RbCoBiS3 in Cmcm
functional: ML-hybrid DFT (HSE06)
estimated band gap: 2.15 eV

Na2ReBr6 in P-31m
functional: ML-r2SCAN+rVV10
effective mass of electrons: 5.4 mₑ

In$_{2}$Te$_{5}$ homobilayer (parent space group 15)
functional: ML-r2SCAN+rVV10
remark: this method failed a lab check
energy per unit area required to separate the layers: 0.283 J/m^2

YSe3 in C2/m
functional: ML-r2SCAN+rVV10 and HSE06
low-frequency dielectric constant: 11.6